Surrogate-model predictions

ZrPtGe (001)/CdSnP₂ (101) by estimated r2SCAN+rVV10 (remark: this method failed a lab check: work of separation) -> ideal work of separation (W_sep) 1.8 J m-2
Co₂MnSi (110)/PrB₆ (111) by estimated r2SCAN+rVV10 -> ideal work of separation (W_sep) 2.7 J m-2